These calculated values have been blurred a little, so none is exact

We ran approximate HSE06 on one Ca atom in place of a host Hf atom and substitutional Ca on the Hf site side by side in monoclinic HfO2 (remark: the host may rearrange around Ca_Hf–Ca_Hf(-2); the host may rearrange around Ca_Hf(0)) and found that its pair binding energy at total charge -2 is 0.66 eV.
We ran approximate HSE06 on sulfur on the oxygen site paired with a Sn_Zn substitution in wurtzite ZnO (P63mc) (remark: the host may rearrange around S_O(+2)) and found that its complex binding energy with E_F at the valence band's top is 0.23 eV.
When B occupying one N site with B occupying one N site as its nearest neighbour in h-BN (P63/mmc) is calculated with approximate HSE06, the complex binding energy, B_N(-1) + B_N(0) → B_N–B_N(-1) is 2.47 eV.
When the Te_Si substitutional defect and a single Te atom replacing Si side by side in diamond cubic Si (Fd-3m) is calculated with approximate HSE06, the E_B (neutral) is 1.41 eV.
We ran approximate HSE06 on Si on Sb's site next to Zn on Ga's site in zinc-blende GaSb and found that its binding energy for Si_Sb(-1) + Zn_Ga(-1) → Si_Sb–Zn_Ga(-2) is -0.18 eV.
When a nearest-neighbor pair of the Sr vacancy and F replacing an O atom in tetragonal SrTiO3 is calculated with approximate HSE06 (remark: sensitive to the host's soft mode; the perfect host can distort, which the reference lacks; the host may rearrange around F_O–v_Sr(+2); a lower state of F_O–v_Sr(+2) may be missing; the host may rearrange around v_Sr(0)), the energy released by the reaction F_O(+1) + v_Sr(0) + h⁺ → F_O–v_Sr(+2) is 0.2 eV.
When a Sc atom occupying a Ga site paired with a Ga vacancy in wurtzite GaN is calculated with approximate HSE06 (remark: Sc_Ga–v_Ga can rearrange into a lower defect), the energy gain upon Sc_Ga(0) + v_Ga(-2) → Sc_Ga–v_Ga(-2) is -0.19 eV.
When a P_Si substitution next to S replacing an O atom in α-quartz SiO2 (P3221) is calculated with approximate HSE06, the fixed-charge binding energy for P_Si(-1) + S_O(0) → P_Si–S_O(-1) is 1.23 eV.
We ran approximate HSE06 on yttrium in place of one zirconium atom next to a hydrogen atom at an interstitial site in HfZrO4 (Pc) (an ordered alloy) and found that its fixed-charge binding energy for Y_Zr(-1) + H_i(+1) → Y_Zr–H_i(0) is 0.01 eV.
When the Sn_In substitutional defect and the V_In defect on neighbouring sites in bixbyite In2O3 is calculated with approximate HSE06, the binding energy for all-neutral constituents is 0.76 eV.
We ran approximate HSE06 on a complex of a Zr vacancy and interstitial H in monoclinic ZrO2 (remark: the host may rearrange around v_Zr–H_i(0); the host may rearrange around v_Zr(0); v_Zr can rearrange into a lower defect) and found that its binding energy (positive if they attract) (between neutral defects) is 4.6 eV.
When B on Be's site next to a vacancy of Be in wurtzite BeO (P63mc) is calculated with approximate HSE06, the binding energy of the +1 complex is 0.33 eV.